ML-HSE06 with spin–orbit coupling predicts that the AlSb0.25As0.75/In0.125Al0.875As0.125Sb0.875 interface on a (001) In0.625Al0.375As substrate (remark: this method failed a lab check) has an Ec(second layer) - Ec(first layer) of 0.3 eV. ML-r²SCAN+rVV10 gives Zn4BeTe5 in R3m, no. 160 an incompressibility of 53 GPa. ML-DFT (r2SCAN) gives one cobalt and one iridium atom with their lattice sites swapped in CoIr3 in P-6m2, no. 187 (charge: 0) a ΔE for site exchange of a nearby atom pair of -0.1 eV. ML-DD-RSH-CAM gives Sc on Bi's site in BiI3 in P-31m (remark: further charges may be stable) an acceptor ionization energy (1-/0) of 2.8 eV. ML-r²SCAN+rVV10 with HSE06 band edges gives the point defect Li_Ca in Ca2BiF in P2_1/c, no. 14 (under the most favorable growth conditions for the defect) (remark: further charges may be stable) a formation energy for EF in the middle of the band gap of 0.4 eV. ML-DFT (r2SCAN) gives Ni3Ge on CdTe(110) an interfacial energy of 1.2 J/m^2. ML-r²SCAN+rVV10 with HSE06 band edges predicts that the Sb(01-15)/ZnSiAs2(110) interface (remark: this method failed a lab check) has a Schottky barrier Φn of 1.1 eV. ML-DFT (r2SCAN) gives Cu9In7Ga2 in P-62m a resistivity ρ at 300 K of 8 μΩ-cm. an ML model of the study of adsorption in HSE06 (starting from r²SCAN's structures) predicts that NiAs2AuF(112) in P4/mmm, no. 123 has an energy of oxygen adsorption with the Heyd–Scuseria–Ernzerhof (HSE06) functional of 1.4 eV. ML-DFT (r2SCAN) gives a-Si0.51Ti0.45La0.04O1.98 (remark: a learned potential made the glass) a formation energy per atom (ΔEf) of -3.0 eV per atom. ML-DFT (r2SCAN) gives NbV2Co9(110) in P4/mmm, no. 123 an electron work function of 4.4 eV. ML-DFT (r2SCAN) gives LaSc2Sn6Sb6 in Cmcm, no. 63 a predicted band gap Eg of 0.0 eV. ML-r²SCAN+U gives K9Na3Fe4O12 in P2_1/c, no. 14 (remark: without LO-TO splitting) a highest phonon wavenumber at q = 0 (without LO–TO splitting) of 701 1/cm. ML-r²SCAN+rVV10 predicts that O24H40N2Si2 in P-1, no. 2 has an electron effective mass m* of 0.6 mₑ. ML-r²SCAN+rVV10 gives Zn(BF4)F in C2/c, no. 15 a modulus of elasticity in shear of 16 GPa. ML-DD-r²SCANH with spin-orbit coupling predicts that Y6Bi17RhO36 in P1 has a predicted band gap Eg of 2.8 eV.